Estimated by a model fitted to DFT

At the estimated hybrid DFT (HSE06) level, a B–Nb defect pair (B_Hf–Nb_Hf) in monoclinic hafnium oxide (space group P21/c, No. 14) shows a binding energy Eb ((B_Hf–Nb_Hf)^{+1} from B_Hf^{0} + Nb_Hf^{+1}, > 0 is attractive) of 0.35 eV. At the ML-hybrid DFT (HSE06) level, a Ga–Ga defect pair (Ga_i–Ga_i) in wurtzite gallium nitride shows a binding energy Eb ((Ga_i–Ga_i)^{+4} from Ga_i^{+2} + Ga_i^{+2}, > 0 is attractive) of -1.01 eV. At the surrogate hybrid DFT (HSE06) level, As on C's site next to Cl on Si's site in 4H-SiC (space group P63mc) shows a binding energy Eb ((As_C–Cl_Si)^{0} from As_C^{+1} + Cl_Si^{-1}, > 0 is attractive) of 1.68 eV. At the ML-estimated DFT (r2SCAN) level, vacancy-assisted diffusion of substitutional Nb on Al sites in θ-alumina (singly negative) shows a migration barrier of 2.78 eV.